ML-r²SCAN + spin-orbit coupling predicts that Cs1 Li1 N2 O6 in No. 15 has a linear-in-k valence-band spin-splitting parameter of 0.0000 eV Å.

ML-r²SCAN + spin-orbit coupling gives full-Heusler Sr2AuBi a linear-in-k valence-band spin-splitting parameter of 0.0000 eV Å.